Estimated by a model fitted to DFT

- α-Al2O3 (space group R-3c), Sn on Al's site next to a vacancy of O: ML-hybrid DFT (HSE06) (remark: shallow levels aren't counted) (-/0) charge transition level above the VBM 6.2 eV
- cuprite copper(I) oxide (space group Pn-3m, no. 224), interstitial iron diffusion, q = +3: surrogate DFT (r2SCAN) migration barrier 0.63 eV
- anatase titanium dioxide (space group I4_1/amd, no. 141), interstitial tantalum diffusion, q = +3: estimated DFT (r2SCAN) migration barrier 1.71 eV
- bixbyite In2O3 (space group Ia-3), C on O's site next to Sc on In's site: ML-hybrid DFT (HSE06) (remark: shallow levels aren't counted) (2+/4+) charge transition level above the VBM 2.21 eV
- cubic BN (boron nitride) (space group F-43m, no. 216), nearest-neighbor C_B–Si_N pair: surrogate hybrid DFT (HSE06) (remark: shallow levels aren't counted) (2-/0) charge transition level above the VBM 5.55 eV
- 2H-tungsten diselenide (space group P6_3/mmc, no. 194), nearest-neighbor Ba_W–Li_i pair: ML-estimated hybrid DFT (HSE06) binding energy of the complex for EF at midgap (energy released on pairing) 0.95 eV
- C54 titanium disilicide (space group Fddd, no. 70), V_Si-mediated Se_Si diffusion: ML-estimated DFT (r2SCAN) migration barrier 1.01 eV
- beta-gallium(III) oxide, nearest-neighbor Ca_Ga–V_Ga pair: estimated hybrid DFT (HSE06) binding energy of the complex for EF at the CBM (energy released on pairing) -0.66 eV